ML-r²SCAN+rVV10 with HSE06 band edges predicts that Ir(111) deposited on PbSe(110) (remark: this method failed a lab check) has an electron injection barrier of -0.2 eV. ML-r²SCAN+rVV10 with HSE06 band edges predicts that Au(111) deposited on AlNbO4(001) (remark: this method failed a lab check) has an electron injection barrier of 1.3 eV. ML-r²SCAN+rVV10 with HSE06 band edges predicts that LaMg2(110) deposited on InSb(110) (remark: this method failed a lab check) has an electron injection barrier of -0.2 eV. ML-r²SCAN+rVV10 with HSE06 band edges predicts that Ti(0001) deposited on InP(100) (remark: this method failed a lab check) has an electron injection barrier of 0.5 eV. ML-r²SCAN+rVV10 with HSE06 band edges predicts that AuSn4(001) deposited on RbHoO2(0001) (remark: this method failed a lab check; 4f levels left out) has an electron injection barrier of 4.4 eV. ML-r²SCAN+rVV10 with HSE06 band edges predicts that bcc W(110) deposited on K2MgH4(001) (remark: this method failed a lab check) has an electron injection barrier of 2.1 eV. ML-r²SCAN+rVV10 with HSE06 band edges predicts that Im-3m Mo(110) on C2/c SrGa4O7(001) (remark: this method failed a lab check) has an electron injection barrier of 0.7 eV. ML-r²SCAN+rVV10 with HSE06 band edges predicts that Mg(0001) deposited on GaBO3(10-14) (remark: this method failed a lab check) has an electron injection barrier of 1.4 eV.